Zn13Ga4Fe3Ir4 intermetallic (Pmmm, #47)
functional: ML-DFT (r2SCAN)
resistivity times mean free path: 29.6 ×10⁻¹⁶ Ω m²

Fd-3m LaNi2(111) on Cmcm NbB(111)
functional: ML-r2SCAN+rVV10
contact potential: -0.96 eV

copper manganese fluoride (Cu2MnF8) (Fmm2, #42)
functional: ML-r2SCAN+U and HSE06
strongest infrared line's intensity: 868 km/mol

C8H10I2MnN4O2 (C2/c, #15)
functional: ML-r2SCAN+rVV10
predicted least direct gap slope with log volume: 0.81 eV

C12H26N8O10Pt (P-1, #2)
functional: ML-r2SCAN+rVV10
transverse sound speed: 1.83 km/s

Fm-3m LaBi(100)/R-3m Ba3P2O8(0001)
functional: ML-r2SCAN+rVV10 with HSE06 band edges
remark: this method failed a lab check
hole barrier: 3.95 eV

francium tantalum fluoride (Fr2TaF6) (C2/m, #12)
functional: ML-r2SCAN shifted to the HSE06 gap
efficiency of an ideal solar cell 0.5 μm thick by direct absorption: 2.1 %

Rb3Cu5O4 (P21/c)
functional: ML-r2SCAN shifted to the HSE06 gap
birefringence at long wavelengths: 0.063

sodium protactinium selenide (Na3PaSe4) (Cmmm, #65), selenium interstitial, Δμ at the growth limit of lowest defect ΔH_f
functional: ML-r2SCAN+rVV10 with HSE06 band edges
remark: further charges may be stable
formation energy with Fermi level at valence band top (charge -1): 3.20 eV

P63/mmc Ru(0001) on P42/mcm AgTaF6(102), fit 3
functional: ML-r2SCAN+rVV10
interface dipole: -0.91 eV

Ge2MoN4 (R3m, #160)
functional: ML-DFT (r2SCAN)
vibrational free energy (600 K): 0 meV/atom

YPt3Zn2 intermetallic (P6/mmm, #191)
functional: ML-DFT (r2SCAN)
plasmonic quality −ε1/ε2 at 633 nm: 0.21

Sr6ZnGa11Pt4 (C2/m)
functional: ML-DFT (r2SCAN)
interband ε2 (2 eV): 16.3

Cd2AuGaTe4 (I-42m)
functional: ML-hybrid DFT (HSE06)
predicted least direct gap: 0.87 eV

Cu3Pt2Ag intermetallic (P4/mmm, #123)
functional: ML-DFT (r2SCAN)
mean field temperature: 111 K

LaLu2Co9 intermetallic (R-3m, #166)
functional: ML-DFT (r2SCAN)
density: 9.6 g/cm³

YIrB2 (Amm2)
functional: ML-DFT (r2SCAN)
spin polarisation of current: 6 %

GaBO3 (Pnma, #62)
functional: ML-r2SCAN+U
widest phonon gap: 226 cm-1

lutetium rhodium germanide (LuRhGe2) (Cmcm, #63)
functional: ML-DFT (r2SCAN)
highest plasma frequency: 6.04 eV

gudmundite (FeSbS), substitutional oxygen on the sulfur site, Δμ at the growth limit of lowest defect ΔH_f
functional: ML-r2SCAN with HSE06 band edges
remark: further charges may be stable
formation energy with Fermi level at valence band top (charge 0): 1.92 eV

Sr4Mg3In intermetallic (P4/mmm, #123)
functional: ML-DFT (r2SCAN)
mean sound speed: 2.37 km/s

SrCaPt3S8 (P21/m)
functional: ML-hybrid DFT (HSE06)
predicted band gap with spin-orbit coupling: 1.91 eV

HgSnSbP (Cc)
functional: ML-r2SCAN+rVV10 and r2SCAN
largest shear d: 7.2 pC/N

MoAgCoPaO7 (Pca2_1, #29)
functional: ML-r2SCAN+U
distance to the next conduction band of its spin: 0.01 eV

SAu4Ge2 (C2/m, #12)
functional: ML-DFT (r2SCAN)
interband ε2 (2 eV): 21.6

manganese calcium phosphide (Mn6Ca2P) (P2_1/c, #14)
functional: ML-DFT (r2SCAN)
cohesive energy: 3.19 eV/atom

Nb4Sr4Ra2Sb2S14O7 (P-1, #2)
functional: ML-r2SCAN shifted to the HSE06 gap
efficiency of an ideal solar cell 0.5 μm thick by direct absorption: 10.0 %

Ba2Ni4Ge3Sb (P-4m2)
functional: ML-DFT (r2SCAN)
sunlight absorbed by an opaque piece: 43.4 %

Rb3B6H12Se4Br (P6_3mc, #186)
functional: ML-r2SCAN shifted to the HSE06 gap
direct absorption at 589 nm: 0.0 per μm

C7H17Br2MnFO4 (P2_1, #4)
functional: ML-r2SCAN+rVV10
mean field temperature: 4.5 K

Au3SeGe (P2_1/m, #11)
functional: ML-DFT (r2SCAN)
permittivity at 633 nm (ε2): 17.5

K3AsO4 (R3c, #161)
functional: ML-DFT (r2SCAN)
largest longitudinal e: 0.30 C/m²